Source of all values: a machine-learned model estimating the named method's output, not calculations or measurements. Some random noise has been added.

In the case of the O vacancy paired with an interstitial Pd atom (V_O–Pd_i) in ordered Hf0.5Zr0.5O2 (Pc, no. 7, ordered mixed crystal), the binding energy (positive if they attract) (between neutral defects) from estimated HSE06 is 3.1 eV.
For Ta in an interstitial position paired with Ba substituting for Zn (Ta_i–Ba_Zn) in zincblende ZnSe (F-43m), estimated HSE06 gives the Eb (neutral pair from neutral constituents, energy cost of separating the pair) as 0.7 eV.
Using estimated r²SCAN, we find that the segregation energy (energy change on moving the dopant from inside the semiconductor to its most stable interface site) for the Al-on-Ge substitution at the junction of NiSi and Ge(111) (remark: an idealized interface) is -0.5 eV.
System: W on Si's site next to interstitial Li in zinc-blende SiGe (F-43m, an ordered alloy); functional: estimated HSE06; binding energy E_b (positive means attraction) for neutral pair from neutral constituents: about 1.4 eV.
For the Ag(001)/ZrO2(101) (tetragonal zirconia structure) interface with B at 0.27 monolayer coverage (remark: this method failed a lab check: a work of adhesion's change between two substrates), we find the estimated r2SCAN+rVV10 work of adhesion (energy per area to part the interface into relaxed surfaces, leaving the impurity where the energy is lower) to be 0.7 J m⁻².
Question: For a single Al atom replacing Si at the buried interface of RhSi (FeSi type)-covered Si(001) (remark: an idealized interface), what is the dopant segregation energy (positive if the dopant prefers the semiconductor interior to every interface site) in estimated r²SCAN? Answer: about -1.8 eV.
For a Mg–Cd defect pair (Mg<sub>Al</sub>–Cd<sub>La</sub>) in rhombohedral AlLaO<sub>3</sub> (No. 167), estimated HSE06 gives the pairing energy (neutral pair from neutral constituents, energy released on pairing) as about 0.53 eV.
Density functional theory with estimated HSE06 puts the pair binding energy for neutral pair from neutral constituents (energy cost of separating the pair) for a complex of lanthanum incorporated on the germanium sublattice and interstitial hydrogen (La_Ge–H_i) in zinc-blende SiGe (ordered alloy structure) at 2.4 eV.
The estimated r²SCAN number for the segregation energy (dopant energy at the best interface site minus that inside the semiconductor) of the CaSi/Si(110) heterointerface hosting a single Na interstitial (remark: an idealized interface) is -0.1 eV.
Our estimated r²SCAN estimate of the relaxed work of separation (cost per unit area of detaching the film, with the impurity on the more favourable face) for V-terminated SrVO3(001) (cubic perovskite structure) coated with Sn(100), with 0.62 ML of S at the boundary (remark: not checked against measurements) is 0.4 J m⁻².
The estimated HSE06 data give the total cluster binding energy for a cluster of three In and one P substituted next to a vacancy in α-Ge (remark: all defects neutral) as 4.22 eV.
Using estimated r²SCAN, we find that the separation energy per unit area (after relaxation, impurity kept on the side that minimizes the energy) for an interface holding 0.60 ML of Al between CuZn(110) and TaSi2(11-21) (C40 structure) (remark: not checked against measurements) is 2.14 J m⁻².
The estimated HSE06 result for the vacancy-dopant cluster binding energy (amount by which the neutral cluster lies below all its isolated neutral parts) of the Zn2AsV cluster in germanium (Ge) is 3.7 eV.
The entry for the Pt(111)/MgO(110) (rock salt structure) interface with 1.3e15 atoms/cm² of B (remark: not checked against measurements) records the estimated r²SCAN separation energy per unit area (after relaxation, impurity kept on the side that minimizes the energy) as about 2.83 J m⁻².
Within the estimated r²SCAN approximation, the relaxed work of separation for the Cu(001)/B-terminated TaB2(0001) (aluminium diboride structure) junction incorporating N impurities at 5.3e14 cm⁻² (remark: not checked against measurements) takes the value 2.0 J m⁻².
